Values estimated by a neural network for real and hypothetical materials (not first-principles results).

TcMoO<sub>4</sub> (20-1) surface in C2/m, #12
functional: ML-r2SCAN
ionization potential: 5.37 eV

Sc<sub>2</sub>Si<sub>2</sub>O<sub>7</sub> (100) surface in Fd-3m, #227
functional: ML-r2SCAN
ionization potential: 6.69 eV

C7H6N2S2 in P21/c, (011) surface
functional: ML-r2SCAN
ionization potential: 5.29 eV

MgFeO2 in P21/m, (101) surface
functional: ML-r2SCAN+U+rVV10
ionization potential: 3.50 eV

NaCuTe (001) surface in P4/nmm, #129
functional: ML-r2SCAN
ionization potential: 2.86 eV

BiRhS in P213, (511) surface
functional: ML-r2SCAN+rVV10
ionization potential: 4.74 eV

Ca<sub>3</sub>In<sub>2</sub>O<sub>6</sub> (11-20) surface in R-3c, #167
functional: ML-r2SCAN
ionization potential: 4.69 eV

Al<sub>2</sub>HfSnS<sub>6</sub> (001) surface in C2/m, #12
functional: ML-r2SCAN+rVV10
ionization potential: 5.68 eV

PbP6S12 in P-1, (011) surface
functional: ML-r2SCAN
ionization potential: 6.40 eV

LiMgTiVN<sub>4</sub> (010) surface in Pc, #7
functional: ML-r2SCAN
ionization potential: 4.53 eV

Li<sub>4</sub>GaSbO<sub>6</sub> (0001) surface in R3, #146
functional: ML-r2SCAN
ionization potential: 5.55 eV

Nb<sub>2</sub>O<sub>5</sub> (100) surface in Fm-3m, #225
functional: ML-r2SCAN
ionization potential: 7.30 eV

CaLa2O4 in Fd-3m, (100) surface
functional: ML-r2SCAN
ionization potential: 4.28 eV

MgSbS<sub>2</sub>Br (100) surface in C2/m, #12
functional: ML-r2SCAN+rVV10
ionization potential: 6.13 eV

C<sub>5</sub>H<sub>6</sub>N<sub>4</sub>O<sub>3</sub> (110) surface in P2<sub>1</sub>/c, #14
functional: ML-r2SCAN+rVV10
ionization potential: 6.25 eV

TiO<sub>2</sub> (110) surface in P4<sub>2</sub>/mnm, #136
functional: ML-r2SCAN
ionization potential: 7.65 eV

MnF<sub>2</sub> (111) surface in Fd-3m, #227
functional: ML-r2SCAN
ionization potential: 5.87 eV

ZnRh<sub>2</sub>O<sub>4</sub> spinel (100) surface
functional: ML-r2SCAN
ionization potential: 4.48 eV

GeS (100) surface in Fm-3m, #225
functional: ML-r2SCAN
ionization potential: 4.36 eV

Zn2Ni3O8 in P63mc, (10-11) surface
functional: ML-r2SCAN+U
ionization potential: 6.43 eV

BaPdPtO<sub>6</sub> (11-23) surface in P312, #149
functional: ML-r2SCAN
ionization potential: 5.57 eV

K<sub>3</sub>WN<sub>3</sub> (010) surface in Cc, #9
functional: ML-r2SCAN
ionization potential: 1.94 eV

Ga<sub>24</sub>ZrSi<sub>5</sub>O<sub>48</sub> (101) surface in P2/m, #10
functional: ML-r2SCAN
ionization potential: 8.03 eV

InCuO<sub>3</sub> (100) surface in Pnma, #62
functional: ML-r2SCAN+U
ionization potential: 6.71 eV